# A fitted model's guesses for known or invented materials (not simulated directly)

* Al2CN (011) [Pmma, #51]: ML-r2SCAN E_surf 1.38 J m⁻²